Ag$_{3}$CuIn$_{4}$Te$_{8}$ [P-4, No. 81] / ML-r2SCAN+rVV10 / hole mass (in the ab plane): 0.6 m_e